| compound | symmetry | case | method | remark | result |
|---|---|---|---|---|---|
| Sr3GeO(010)/KLaO2(10-14) interface | - | - | ML-r²SCAN+rVV10 | this method failed a lab check | ideal work of separation 0.8 J/m² |
| barium scandium neptunium oxide (Ba2ScNpO6) | Fm-3m, cubic | - | ML-r2SCAN | - | estimated band gap 0.9 eV |
| amorphous Si96Sr4 oxynitride with 22% N | - | - | ML-r2SCAN | a learned potential made the glass | static k value 5.2 |
| lithium rhenium oxide (Li5ReO6) | C2/m, monoclinic | Cr_Re, in the growth that favours it most | ML-r²SCAN with HSE06 band edges | further charges may be stable | E_form (E_F at midgap) 1.2 eV |
| Pt12CuZn3 intermetallic | Cmm2, orthorhombic | - | ML-r2SCAN | - | incompressibility 240 GPa |
| ordered Mg0.5Hg0.25Cd0.25Se | I-42m, tetragonal | In_Cd | ML-DD-RSH-CAM | further charges may be stable | transition level ε(1+/0) measured from the VBM 2.6 eV |
| 1L GaTe/Hf(0001) interface | - | - | ML-r²SCAN+rVV10 | - | unrelaxed separation energy per unit area 1.8 J/m² |
| cesium strontium calcium chloride (Cs3Sr2CaCl9) | P-3m1, trigonal | - | ML-r²SCAN+rVV10 | - | hole effective mass 3 m0 |
| technetium bismuth lead oxide (TcBi6PbO12) | P31m, trigonal | - | ML-r2SCAN | - | ΔE_f -1.3 eV/atom |
| Pb(111) on YF3(111) | - | - | ML-r²SCAN+rVV10 with HSE06 band edges | - | electron Schottky barrier 4.0 eV |
| Ti2MnSiSb2 | P-4m2, tetragonal | - | ML-r2SCAN | - | ΔE_f -0.5 eV/atom |
| Ba2Co9SbAs3 | I4/mmm, tetragonal | - | ML-r²SCAN+rVV10 | - | estimated band gap 0.0 eV |